# A fitted model's guesses for possibly hypothetical materials

Task: estimate the ML-r2SCAN+rVV10 with HSE06 band edges result for P6/mmm YSi2(10-11) on R-3m Ge4As2Te7(0001) (remark: this method failed a lab check).
Answer: electron Schottky barrier 0.0 eV

Q: What does ML-r2SCAN meta-GGA give for pyrochlore Lu₂Pt₂O₇?
A: The shear modulus is 113 GPa.

Q: What does ML-r2SCAN+rVV10 give for BaAuGaSe3 in C2/m?
A: The average electron effective mass is 0.4 mₑ.

Q: What does ML-r2SCAN with hybrid band edges give for amorphous Ga0.9Y0.1O1.5 on monolayer MoS2 (remark: a learned potential made the glass; this method failed a lab check)?
A: The conduction band offset (Ga₀.₉Y₀.₁O₁.₅ minus MoS₂) is 0.5 eV.

Task: estimate the ML-r2SCAN meta-GGA result for amorphous Nb₀.₉₅P₀.₀₅O₂.₅ (remark: a learned potential made the glass).
Answer: static relative permittivity 23

Q: What does an ML model of the study of adsorption in HSE06 (starting from r2SCAN's structures) give for the (10-1) facet of Mg₃MoB₄ in Pm, #6?
A: The HSE06 ΔE_ads(H) is -0.9 eV.

Q: What does an ML model of a dielectric-dependent hybrid with spin–orbit coupling give for β-Al0.75In0.5Ga0.75O3/β-Al0.5Ga1.5O3 on β-In0.5Ga1.5O3(001) (remark: this method failed a lab check)?
A: The electron barrier from β-Al₀.₇₅In₀.₅Ga₀.₇₅O₃ into β-Al₀.₅Ga₁.₅O₃ is 0.1 eV.

Task: estimate the ML-r2SCAN meta-GGA result for the (105) surface of Y3Sc4Ir4 in Immm.
Answer: work function 3.2 eV